To the reader: each result here is what a machine-learned model estimates the named functional would give, not a calculation or measurement. Some random noise has been added.

For Cr3Ge on SiGe(001) with the Au_i defect at the interface (remark: an idealized interface), we find the estimated r2SCAN segregation energy (negative when the best interface site is more stable than a site inside the semiconductor) to be about -2.48 eV.
With estimated r2SCAN, the best-site segregation energy (interface minus semiconductor interior) for the Cr interstitial at the interface of Na on SiGe(001) (remark: an idealized interface) is about -1.3 eV.
For reference, the estimated r2SCAN bulk-to-interface segregation energy for a single B atom replacing Si at the buried interface of amorphous Lu0.8Ti0.2O1.6-covered Si(001) (remark: an idealized interface; a learned potential made the glass) is about -0.5 eV.
Estimated r2SCAN predicts the interfacial dopant segregation energy for Al substituting for Si at the plane of contact between TiCu2Al (relaxed from COD 1541231) and Si(111) (remark: an idealized interface) to be -1.3 eV.
For the Be-on-Ge substitution at the interface of Ge(110) with an overlayer of TaSi2 (remark: an idealized interface), the estimated r2SCAN solute segregation energy (energy with the dopant at its preferred interface site less that with it in the semiconductor) is -0.66 eV.
The segregation energy for an extra Ta atom between lattice sites in the interfacial region of Fe (bcc)/Ge(110) (remark: an idealized interface), according to estimated r2SCAN, is -3.3 eV.
The entry for an extra Ni atom between lattice sites where ZrB12 (relaxed from COD 8100741) meets Si(110) (remark: an idealized interface) records the estimated r2SCAN energy of segregation (dopant at the optimal interface site minus dopant in the semiconductor) as -1.0 eV.
